Machine-learning estimates, not calculations

With ML-r²SCAN+rVV10, we obtain for Fm-3m Ag(100) on P-43m Cu3TaTe4(110) (remark: this method failed a lab check: work of separation) a separation work of 0.84 J/m^2. Calculations on KNdS2(10-14) grown on aluminum antimonide (100) with ML-r²SCAN+rVV10 yield a separation work of 0.8 J/m^2. Calculations on gallium phosphide (110) grown on barium molybdate (001) with ML-r²SCAN+rVV10 yield a separation work of 0.47 J/m^2. With ML-r²SCAN+rVV10, we obtain for dirhodium phosphide (111) grown on potassium(110) a separation work of 1.12 J/m^2. With ML-r²SCAN+rVV10, we obtain for Pm-3m Po(100) on Pm-3m ZrIr3(110) a separation work of 2.92 J/m^2. With ML-r²SCAN+rVV10, we obtain for PdHg(110) grown on orthorhombic cesium lead bromide (010) (remark: this method failed a lab check: work of separation) a separation work of 0.62 J/m^2. With ML-r²SCAN+rVV10, we obtain for tin selenide (100) (Pnma) grown on lanthanum copper oxyselenide (101) a separation work of 0.68 J/m^2. Calculations on I4/mmm Ca4As2O(001) on Fm-3m NaCl(100) with ML-r²SCAN+rVV10 yield a separation work of 0.36 J/m^2. With ML-r²SCAN+rVV10, we obtain for LaCuO3(01-12) grown on gallium arsenide (100) (remark: this method failed a lab check: work of separation) a separation work of 2.86 J/m^2. With ML-r²SCAN+rVV10, we obtain for MgBe2N2(0001) grown on 4H silicon carbide (10-10) a separation work of 2.79 J/m^2. Calculations on lithium(110) on a corundum-structured gallium oxide (0001) substrate with ML-r²SCAN+rVV10 (remark: this method failed a lab check: a work of adhesion's change between two substrates) yield an ideal work of separation (W_sep) of 2.57 J/m^2. With ML-r²SCAN+rVV10, we obtain for gadolinium aluminate (001) grown on copper germanium sulfide (010) a separation work of 1.29 J/m^2. Calculations on iron(100) grown on Nb3Pt(100) with ML-r²SCAN+rVV10 yield a separation work of 4.15 J/m^2. Calculations on P42/m La2Pd2O5(100) on P-3m1 SnSe2(0001) with ML-r²SCAN+rVV10 yield a separation work of 0.45 J/m^2. Calculations on Al3Sc(111) on a palladium monosilicide (011) substrate with ML-r²SCAN+rVV10 (remark: this method has passed no lab check, and failed one on pairs that react) yield an ideal work of separation (W_sep) of 2.57 J/m^2. Calculations on silver(110) grown on TiRu(111) with ML-r²SCAN+rVV10 yield a separation work of 2.94 J/m^2.